Within ML-r2SCAN, quasi-harmonic to first order, Ti3O (Pmma) is found to have a mean linear thermal expansion coefficient at room temperature from r2SCAN of 7 ×10⁻⁶ K⁻¹.